A fitted model's guesses for known or invented materials

NiAl (110) on Cu₃TaS₄ (110) was studied in ML-r2SCAN+rVV10 with HSE06 band edges (remark: this method failed a lab check), where its electron barrier equals 1.32 eV.